Approximate values from a learned model.

formula	space group	theory	predicted energy gap [eV]
tetragonal Cu1 Sb2 Ti5	I4/mcm	ML-r²SCAN	0.00